Estimates from a network trained on simulations.

Task: estimate the ML-r2SCAN+U and HSE06 result for Ba2CaZnFe2F14 (C2/c, no. 15).
Answer: static dielectric constant 10.1

Q: What does ML-r2SCAN give for La2ZrS5 (Pnma, no. 62)?
A: The static dielectric constant is 21.2.